Estimates for ideal, clean interfaces

With estimated r²SCAN+rVV10, we obtain for a trigonal TiSe₂(0001)/half-Heusler ZrCoBi(100) junction (remark: this method failed a lab check: work of separation) a work of separation of 1.4 J m-2. Calculations on the Y(0001)/B-ended MgB₂(10−14) interface with estimated r²SCAN+rVV10 (remark: this method has passed no lab check, and failed one on pairs that react) yield a work of separation of 2.87 J m-2. With estimated r²SCAN+rVV10, we obtain for a triclinic Mg₂V₂O₇(001)/cubic CsBr(110) junction a work of separation of 0.35 J m-2. Calculations on Im-3m Nb(100) on Pnma TiSi(110) with estimated r²SCAN+rVV10 yield a work of separation of 3.91 J m-2. With estimated r²SCAN+rVV10, we obtain for a monoclinic CoGe(110)/CsCl-type HoMg(100) junction a work of separation of 3.25 J m-2. Calculations on a hexagonal Zn(0001)/cubic SrSe(100) junction with estimated r²SCAN+rVV10 (remark: this method failed a lab check: work of separation) yield a work of separation of 0.66 J m-2. With estimated r²SCAN+rVV10, we obtain for a tetragonal Nb₅Se₄(110)/cubic YZn(100) junction a work of separation of 2.03 J m-2. Calculations on a rhombohedral Y₂C(0001)/hexagonal NbAu₂(10-11) junction with estimated r²SCAN+rVV10 yield a work of separation of 3.29 J m-2. Calculations on an orthorhombic TiGe₂(001)/cubic PbS(100) junction with estimated r²SCAN+rVV10 (remark: this method failed a lab check: work of separation) yield a work of separation of 1.06 J m-2. Calculations on P4/mmm MnPd(110) on Pnnm Ti2Se(010) with estimated r²SCAN+rVV10 yield a work of separation of 3.2 J m-2. With estimated r²SCAN+rVV10, we obtain for a tetragonal Nb₄N₅(001)/hexagonal Hf(10-10) junction a work of separation of 4.35 J m-2. With estimated r²SCAN+rVV10, we obtain for a monoclinic Ta₆S(001)/orthorhombic SrH₂(100) junction (remark: this method failed a lab check: work of separation) a work of separation of 1.68 J m-2. With estimated r²SCAN+rVV10, we obtain for a hexagonal VB₂(10-12)/hexagonal YGa₂(0001) junction a work of separation of 3.18 J m-2. With estimated r²SCAN+rVV10, we obtain for Fd-3m LaRu2(111) on P6/mmm ZrB2(0001) a work of separation of 4.76 J m-2. Calculations on a rhombohedral NaYS₂(0001)/orthorhombic Rb₂P₃(111) junction with estimated r²SCAN+rVV10 yield a work of separation of 0.52 J m-2. Calculations on I4/mcm Ta2Si(112) on R-3m Ba3V2O8(0001) with estimated r²SCAN+rVV10 (remark: this method failed a lab check: work of separation) yield a work of separation of 1.08 J m-2. With estimated r²SCAN+rVV10, we obtain for I-42d CuInSe2(103) on I-42m Cu2CdSnS4(103) a work of separation of 1.34 J m-2. Calculations on a hexagonal Sc₅Ge₃(10-10)/hexagonal Zr₅Al₃C(10-10) junction with estimated r²SCAN+rVV10 yield a work of separation of 3.54 J m-2. With estimated r²SCAN+rVV10, we obtain for Fm-3m PtSn2(110) on Fd-3m NdPt2(110) a work of separation of 2.24 J m-2. Calculations on a tetragonal CuAl₂(110)/monoclinic AsS₂(100) junction with estimated r²SCAN+rVV10 (remark: this method failed a lab check: work of separation) yield a work of separation of 1.28 J m-2. Calculations on Imm2 Cu2SnTe3(010) on Fm-3m GeTe(111) with estimated r²SCAN+rVV10 (remark: this method failed a lab check: work of separation) yield a work of separation of 0.37 J m-2. Calculations on an orthorhombic Ru₂Si(010)/cubic BaF₂(110) junction with estimated r²SCAN+rVV10 (remark: this method failed a lab check: work of separation) yield a work of separation of 0.6 J m-2. Calculations on the Ce(111)/Si-ended CoSi(111) interface with estimated r²SCAN+rVV10 (remark: this method has passed no lab check, and failed one on pairs that react) yield a work of separation of 3.61 J m-2. With estimated r²SCAN+rVV10, we obtain for the Ir(001)/Si₂N₂O(010) interface (remark: this method failed its lab check) a work of separation of 2.76 J m-2. With estimated r²SCAN+rVV10, we obtain for Fm-3m Pd(111) on Fm-3m HoTe(100) a work of separation of 2.83 J m-2. Calculations on a fcc Cu(111)/hexagonal Co(10-10) junction with estimated r²SCAN+rVV10 yield a work of separation of 3.65 J m-2. Calculations on a tetragonal CuAlS₂(110)/cubic KCl(100) junction with estimated r²SCAN+rVV10 yield a work of separation of 0.37 J m-2. With estimated r²SCAN+rVV10, we obtain for a CsCl-type TiRe(110)/tetragonal BaMoO₄(112) junction (remark: this method failed a lab check: work of separation) a work of separation of 2.07 J m-2. Calculations on an α-Ta(110)/γ-Mg₂GeO₄(110) junction with estimated r²SCAN+rVV10 (remark: this method failed a lab check: work of separation) yield a work of separation of 2.8 J m-2. Calculations on a cubic LaRh₂(111)/body-centered cubic Li(110) junction with estimated r²SCAN+rVV10 yield a work of separation of 1.77 J m-2. Calculations on an orthorhombic Zr₂Se(100)/body-centered cubic Mo(100) junction with estimated r²SCAN+rVV10 yield a work of separation of 3.12 J m-2. With estimated r²SCAN+rVV10, we obtain for a cubic SrMg(100)/hexagonal Co(0001) junction a work of separation of 2.47 J m-2.